Calculated results with some random noise added

When C$_{N}$–H$_{i}$ in wurtzite AlN is calculated with approximate HSE, the E$_{c}$ − ε(0/2-) is 1.07 eV.